- YLaNiPt (#216): ML-DFT-r2SCAN unscreened plasma energy of free electrons 5.11 eV
- CaRhPdIn (F-43m): ML-DFT-r2SCAN unscreened plasma energy of free electrons 5.03 eV